Estimates for ideal, clean interfaces

[ML-predicted r²SCAN+rVV10] NbGa3 (001) covered by Pd7Se4 (010): separation work = 2.5 J m⁻²
[ML-predicted r²SCAN+rVV10] PbS (100) covered by PrMg2 (110) (remark: this method failed a lab check: work of separation): separation work = 1.78 J m⁻²
[ML-predicted r²SCAN+rVV10] HfTe2 (0001) covered by Ti2InN (10-10): separation work = 0.74 J m⁻²
[ML-predicted r²SCAN+rVV10] WS2 (0001) covered by Nb (100) (remark: this method failed a lab check: work of separation): separation work = 1.79 J m⁻²
[ML-predicted r²SCAN+rVV10] Pb (110) covered by VRh3 (100): separation work = 2.79 J m⁻²
[ML-predicted r²SCAN+rVV10] CuBr (110) covered by LaCuO3 (11-20) (remark: this method failed a lab check: work of separation): separation work = 0.94 J m⁻²
[ML-predicted r²SCAN+rVV10] P21/m Ir4Si5(10-1) on P42/mnm Ti2N(110): separation work = 4.52 J m⁻²
[ML-predicted r²SCAN+rVV10] Mg (0001) covered by Al (100): separation work = 1.61 J m⁻²
[ML-predicted r²SCAN+rVV10] YbHg (111) covered by TaN (11-20) (P-6m2): separation work = 2.39 J m⁻²
[ML-predicted r²SCAN+rVV10] BeS (100) covered by LaSn3 (100) (remark: this method failed a lab check: work of separation): separation work = 1.5 J m⁻²
[ML-predicted r²SCAN+rVV10] NbAs (001) covered by AuSn (10-11): separation work = 2.97 J m⁻²
[ML-predicted r²SCAN+rVV10] Zn (0001) bonded to BaO-terminated cubic perovskite-type BaSnO3 (001) (remark: this method failed a lab check: a work of adhesion's change between two substrates): ideal work of separation (W_sep) = 0.86 J m⁻²
[ML-predicted r²SCAN+rVV10] Bi2MgO6 (110) covered by GaF3 (10-14): separation work = 1.53 J m⁻²
[ML-predicted r²SCAN+rVV10] Fm-3m KI(110) on I-43d Th3Sb4(110): separation work = 0.52 J m⁻²
[ML-predicted r²SCAN+rVV10] R-3c Fe2O3(0001) on Pnma Ca2Si(100): separation work = 3.21 J m⁻²
[ML-predicted r²SCAN+rVV10] FePt (001) covered by Pd3Te2 (021): separation work = 3.31 J m⁻²